Surrogate-model predictions

Crystal  Theory  Remark  Work of separation [J/m²]
cubic PrH₂ (111)/orthorhombic ZrTe₅ (010) interface  ML-estimated r2SCAN+rVV10  -  1
Sc (0001)/TiSi₂ (001) (C49 structure)  ML-estimated r2SCAN+rVV10  this method has passed no lab check, and failed one on pairs that react  3.5
tetragonal ZrSiS (001)/cubic YH₂ (111) interface  ML-estimated r2SCAN+rVV10  -  1.2
tetragonal Ba₂SnO₄ (001)/hexagonal Sc₂O₂S (0001) interface  ML-estimated r2SCAN+rVV10  -  0.7
hexagonal Zr₅Al₃C (101̄0)/tetragonal WSi₂ (101) interface  ML-estimated r2SCAN+rVV10  -  3.3
cubic BaNbO₃ (100)/tetragonal NdOCl (001) interface  ML-estimated r2SCAN+rVV10  this method failed a lab check: work of separation  1
cubic VN (100)/cubic CoCr₂O₄ (100) interface  ML-estimated r2SCAN+rVV10  this method failed a lab check: work of separation  2.6
R-3 La4Ti3O12(0001) on P42/mnm ZnF2(101)  ML-estimated r2SCAN+rVV10  -  0.8
trigonal TiSe₂ (0001)/rhombohedral Ba₃Nb₂O₈ (0001) interface  ML-estimated r2SCAN+rVV10  this method failed a lab check: work of separation  0.3
tetragonal TiAl (001)/trigonal Ta₂C (011̄1) interface  ML-estimated r2SCAN+rVV10  -  4.3
cubic CaO (100)/tetragonal LaOF (100) interface  ML-estimated r2SCAN+rVV10  -  0.7
P63/mmc BN(0001) on R-3 BaSnF6(11-20)  ML-estimated r2SCAN+rVV10  -  0.3
cubic Fe (110)/cubic HfB₁₂ (100) interface  ML-estimated r2SCAN+rVV10  -  4.8
Im-3m Na(111) on R-3m Ti8C5(0001)  ML-estimated r2SCAN+rVV10  -  1.3
cubic ScSe (100)/orthorhombic CaTiO₃ (010) interface  ML-estimated r2SCAN+rVV10  this method failed a lab check: work of separation  2.1
Fd-3m MgCu2(111) on P4/mmm TiAlN2(001) [rock salt (100)]  ML-estimated r2SCAN+rVV10  -  2.3
Fm-3m Cs2ZrCl6(111) on P63mc PbI2(0001) [4H polytype]  ML-estimated r2SCAN+rVV10  -  0.2
monoclinic ZrS₃ (001)/orthorhombic Ca₂SiO₄ (010) interface  ML-estimated r2SCAN+rVV10  -  0.4
monoclinic As₂Te₃ (001)/cubic SrF₂ (111) interface  ML-estimated r2SCAN+rVV10  -  0.2
tetragonal Ti₅Si₄ (101)/orthorhombic Cs₂P₃ (001) interface  ML-estimated r2SCAN+rVV10  this method failed a lab check: work of separation  0.4
P63/mmc Os(10-10) on I4/mmm Sr2ZnN2(110)  ML-estimated r2SCAN+rVV10  this method failed a lab check: work of separation  2.1
cubic Pt (110)/cubic Rh (111) interface  ML-estimated r2SCAN+rVV10  -  4.1
cubic NbN (100)/cubic DyNiSb (100) interface  ML-estimated r2SCAN+rVV10  this method failed a lab check: work of separation  2
trigonal Ta₂C (011̄1)/tetragonal ZnF₂ (100) interface  ML-estimated r2SCAN+rVV10  this method failed a lab check: work of separation  1.5
hexagonal NbB₂ (0001)/tetragonal BaSrTi₂O₆ (110) [perovskite (100)] interface  ML-estimated r2SCAN+rVV10  this method failed a lab check: work of separation  2.9
CuPd (110)/Al₂O₃ (0001) (corundum structure)  ML-estimated r2SCAN+rVV10  this method failed a lab check: a work of adhesion's change between two substrates  1.4
Fd-3m ZrMo2(111) on Fm-3m LuS(100)  ML-estimated r2SCAN+rVV10  -  2.4
cubic La (111)/cubic ZnSe₂ (100) interface  ML-estimated r2SCAN+rVV10  this method failed a lab check: work of separation  4.1
Hf (0001)/Si-ended CoSi (111) (FeSi type)  ML-estimated r2SCAN+rVV10  this method has passed no lab check, and failed one on pairs that react  4.6
P63/mcm Hf5Si3(10-10) on Cmcm CaAg(001)  ML-estimated r2SCAN+rVV10  -  2.1
tetragonal HfSiO₄ (101)/hexagonal InGaO₃ (101̄2) interface  ML-estimated r2SCAN+rVV10  -  1.5
cubic CaSe (100)/rhombohedral CsICl₂ (112̄0) interface  ML-estimated r2SCAN+rVV10  -  0.3